Rough figures, taken from calculations and perturbed at random

When the nearest-neighbour configuration of a single Mg atom replacing Ga and O substituting for N in hexagonal GaN is calculated with approximate HSE06, the binding energy (positive if they attract) (Fermi level at the valence band's top) is 0.63 eV.
We ran approximate HSE06 on a nearest-neighbor pair of N at an O site and Mg on the Hf site in polar orthorhombic HfO2 (remark: the host may rearrange around Mg_Hf–N_O(0); Mg_Hf–N_O(-1) has rearranged away from the named sites; the host may rearrange around Mg_Hf–N_O(-1)) and found that its transition level above valence band (0/-1) is 2.54 eV.
When Cl on O's site next to Hf on Al's site in α-Al2O3 is calculated with approximate HSE06 (remark: Cl_O–Hf_Al(0) has rearranged away from the named sites; the host may rearrange around Cl_O–Hf_Al(0)), the binding energy, neutral complex from neutral partners is 1.84 eV.